# Approximate values from a learned model for materials that may not exist

Calculations on O20 Ta3 Te1 Y6 (P-1, no. 2) with ML-r²SCAN yield a mean vibrational frequency of 346 1/cm.

With ML-r²SCAN, we obtain for Al1 Au1 O2 (P6_3/mmc, no. 194) a mean vibrational frequency of 385 1/cm.

With ML-r²SCAN+U, we obtain for O4 V2 Zn1 (P2_1/c, no. 14) a mean vibrational frequency of 367 1/cm.

With ML-r²SCAN+rVV10, we obtain for Cs2 Ni3 Te4 (P6_3/m, no. 176) a mean vibrational frequency of 119 1/cm.

With ML-r²SCAN, we obtain for ordered Hf0.5Ti0.5As2O5 (C2/c, no. 15) a mean vibrational frequency of 356 1/cm.

Calculations on Al7 Cl1 Fe1 H32 I7 (C2, no. 5) with ML-r²SCAN yield a mean vibrational frequency of 840 1/cm.

Calculations on AlCuAsO4 (P-1) with ML-r²SCAN yield a mean vibrational frequency of 400 1/cm.

Calculations on SrCl2 (Pnma) with ML-r²SCAN+rVV10 yield a mean vibrational frequency of 141 1/cm.